Surrogate-model predictions

Calculations on the P-on-Hf substitution and substitutional F on the O site on neighbouring sites in HfZrO4 (Pc) (an ordered alloy) with ML-HSE06 (remark: shallow levels aren't counted) yield a (+2/0) level measured from the valence band maximum of 4.12 eV.

With estimated HSE06, we obtain for P occupying one Si site next to C on the O sublattice in zircon, ZrSiO4 (remark: shallow levels aren't counted) a transition level above valence band (-1/-3) of 6.41 eV.

With ML-predicted HSE06, we obtain for substitutional zirconium on the tin sublattice beside hafnium at a tin site in rutile SnO2 (remark: shallow levels aren't counted) a (+1/0) level measured from the valence band maximum of 0.3 eV.

Calculations on Se substituting for S paired with one F atom in place of a host S atom at nearest-neighbour distance in 2H-MoS2 (P63/mmc) with surrogate HSE06 (remark: shallow levels aren't counted) yield a thermodynamic +1/0 level above the valence band of 0.54 eV.

With ML-estimated HSE06, we obtain for Be substituting for Al paired with a S_O substitution in alpha-Al2O3 (remark: shallow levels aren't counted) a transition level above valence band (+1/0) of 2.25 eV.

Calculations on a complex of Sb replacing a Si atom and Sr in place of one Si atom in diamond cubic Si (Fd-3m) with surrogate HSE06 (remark: shallow levels aren't counted) yield a transition level above valence band (+2/+1) of 0.02 eV.

With ML-estimated HSE06, we obtain for the Au_Si-Si_i pair in zinc-blende SiC (remark: shallow levels aren't counted) a ε(+1/0) above the valence band maximum of 0.76 eV.

Calculations on the N monovacancy and Cr at an interstitial site side by side in Si2N2O (Cmc21) with estimated HSE06 (remark: shallow levels aren't counted) yield a +2/+1 ionization level above the VBM of 0.97 eV.